formula & theory & interfacial dipole shift [eV] \\
\hline
fcc Rh(100) on top of tetragonal ZnGa$_{2}$Te$_{4}$(100) & ML-r²SCAN+rVV10 & -0.3 \\
cubic MgSe(100) on top of cubic CdSe(110) & ML-r²SCAN+rVV10 & -0.7 \\
rhombohedral LaCuO$_{3}$(10-14) on top of cubic RbCl(100) & ML-r²SCAN+rVV10 & 1.1 \\
P-3m1 La2O2S(0001) on F-43m ZrCoBi(100) & ML-r²SCAN+rVV10 & -1.0 \\
rhombohedral Ga$_{2}$O$_{3}$(0001) on top of cubic CsPbBr$_{3}$(100) & ML-r²SCAN+rVV10 & 0.0 \\
R-3m SrZrN2(10-14) on P63mc GaN(10-10) & ML-r²SCAN+rVV10 & -2.2 \\
fcc Pt(111) on top of orthorhombic La$_{4}$O$_{4}$Se$_{3}$(010) & ML-r²SCAN+rVV10 & 2.2 \\
B20 PdGa(100) on top of orthorhombic Ag$_{2}$SiO$_{3}$(010) & ML-r²SCAN+rVV10 & -0.7 \\
cubic PbSe(110) on top of stannite Cu$_{2}$CdGeTe$_{4}$(110), coincidence cell 2 & ML-r²SCAN+rVV10 & -0.5 \\
tetragonal HfO$_{2}$(100) on top of CuScSe$_{2}$(101) [I-42d] & ML-r²SCAN+rVV10 & -1.6 \\
cubic Rb$_{2}$PbCl$_{6}$(110) on top of tetragonal Ca$_{4}$As$_{2}$O(001) & ML-r²SCAN+rVV10 & 2.3 \\
hexagonal MoS$_{2}$(0001) on top of cubic MgS(100) & ML-r²SCAN+rVV10 & 0.1 \\
hexagonal NbSi$_{2}$(10-10) on top of trigonal Hf$_{2}$N$_{2}$S(0001) & ML-r²SCAN+rVV10 & -0.8 \\
rhombohedral Sr$_{3}$P$_{2}$O$_{8}$(0001) on top of SiO$_{2}$(100) [P4$_{1}$2$_{1}$2] & ML-r²SCAN+rVV10 & -3.9 \\
hexagonal WSe$_{2}$(0001) on top of monoclinic Y$_{2}$SiO$_{5}$(10-1) & ML-r²SCAN+rVV10 & -0.2 \\
rhombohedral NiBr$_{2}$(0001) on top of hexagonal ZnO(10-10) & ML-r²SCAN+rVV10 & -0.4 \\
Pnma SrSnO3(010) on Fddd Ag2SO4(001), fit 2 & ML-r²SCAN+rVV10 & -0.6 \\
C15 YNi$_{2}$(111) on top of tetragonal Ca$_{3}$BN$_{3}$(110) & ML-r²SCAN+rVV10 & 1.8 \\
Cmcm CaAg(111) on Fddd RuGa2(111) & ML-r²SCAN+rVV10 & -1.3 \\
tetragonal K$_{2}$MgH$_{4}$(001) on top of cubic Ag$_{2}$O(110) & ML-r²SCAN+rVV10 & -2.2 \\
Fm-3m Rh(100) on C2/m Gd3BiO3(20-1), fit 2 & ML-r²SCAN+rVV10 & 1.8 \\
cubic KZnF$_{3}$(100) on top of rock-salt LiF(100) & ML-r²SCAN+rVV10 & 0.5 \\
InSe(0001) [P-6m2] on top of orthorhombic CaZrO$_{3}$(100) & ML-r²SCAN+rVV10 & -0.1 \\
cubic LaN(100) on top of hexagonal MoSe$_{2}$(0001) & ML-r²SCAN+rVV10 & -1.4 \\
Fm-3m Na2O(111) on R-3m TlErS2(0001) & ML-r²SCAN+rVV10 & -1.2 \\
I-42d CuGaS2(110) on R-3m NaN3(01-12) & ML-r²SCAN+rVV10 & 2.0 \\
anti-ThCr2Si2-type Gd$_{2}$BiO$_{2}$(001) on top of tetragonal CuAlSe$_{2}$(101) & ML-r²SCAN+rVV10 & -0.6 \\
hcp Lu(0001) on top of rock-salt KF(100), coincidence cell 2 & ML-r²SCAN+rVV10 & 3.6 \\
orthorhombic Y$_{3}$TaO$_{7}$(010) on top of rhombohedral Fe$_{2}$O$_{3}$(01-12) & ML-r²SCAN+rVV10 & 0.1 \\
fcc Al(110) on top of rhombohedral AgInO$_{2}$(01-12) & ML-r²SCAN+rVV10 & -0.2 \\
hexagonal WC(10-10) on top of hexagonal BN(0001) & ML-r²SCAN+rVV10 & 0.4 \\
L12 NbRh$_{3}$(100) on top of cubic CaO(100), coincidence cell 2 & ML-r²SCAN+rVV10 & 3.2 \\